Values estimated by a neural network for known or invented materials (not simulated directly):

Calculations on K2TeO2F4 in C2/m with ML-hybrid DFT (HSE06) yield an estimated bandgap of 5.04 eV.